{"compound": "amorphous SiO2/HfO2 with a dipole layer of Bi oxide (3.6×10¹⁴ cations/cm²)", "method": "ML-r²SCAN", "remark": "a learned potential made the glass; this method failed a lab check; the HfO2 is largely crystalline", "change in threshold voltage [V]": -0.72}
{"compound": "a-Sr0.55Al0.39P0.06O1.28", "method": "ML-r2SCAN+rVV10", "remark": "a learned potential made the glass", "mass density ρ_m [g cm⁻³]": 3.9}